A fitted model's guesses (not first-principles results)

[ML-r²SCAN] Zn39Cd3Si3Mo (Immm): lateral contraction ratio ν = 0.334
[ML-r²SCAN] tetragonal CaAg2LaSi (#107): lateral contraction ratio ν = 0.321
[ML-r²SCAN] rhombohedral LiAlSiO4 (#146): lateral contraction ratio ν = 0.283
[ML-r²SCAN] rhombohedral Cu3Zn(SH)6Cl2 (#166): lateral contraction ratio ν = 0.303